Estimated by a model fitted to DFT

Ti(10-10) covered by Hf3Al3C5(0001) by ML-predicted r2SCAN+rVV10 -> separation work 3.53 J/m²
SnSe(100) (Pnma) covered by Ag(100) by ML-predicted r2SCAN+rVV10 (remark: this method failed a lab check: work of separation) -> separation work 0.92 J/m²
Cu2HgSiSe4(010) covered by ZrTe5(010) by ML-predicted r2SCAN+rVV10 (remark: this method failed a lab check: work of separation) -> separation work 0.25 J/m²
GaSb(110) covered by monoclinic Ga2O3(100) by ML-predicted r2SCAN+rVV10 -> separation work 0.27 J/m²
PtSn2(111) covered by CuAu(110) by ML-predicted r2SCAN+rVV10 -> separation work 1.81 J/m²
Ti(0001)–Si-terminated Mo3Si(110) (A15 structure) interface by ML-predicted r2SCAN+rVV10 (remark: this method has passed no lab check, and failed one on pairs that react) -> ideal work of separation (W_sep) 4.66 J/m²
Mg(0001)–MgWO4(010) (wolframite structure) interface by ML-predicted r2SCAN+rVV10 (remark: this method failed a lab check: a work of adhesion's change between two substrates) -> ideal work of separation (W_sep) 0.61 J/m²
Pm-3m ThTe(111) on Fddd TiSi2(001) by ML-predicted r2SCAN+rVV10 -> separation work 2.21 J/m²
P63/mmc Ti(10-11) on Fm-3m TiN(100) by ML-predicted r2SCAN+rVV10 -> separation work 3.47 J/m²
CuPd(110)–HfO2(100) (polar orthorhombic hafnia structure) interface by ML-predicted r2SCAN+rVV10 (remark: this method failed a lab check: a work of adhesion's change between two substrates) -> ideal work of separation (W_sep) 1.27 J/m²
Ag(111) covered by NbO(100) by ML-predicted r2SCAN+rVV10 -> separation work 2.44 J/m²
TiTc(110) covered by FeAl6(100) by ML-predicted r2SCAN+rVV10 -> separation work 3.81 J/m²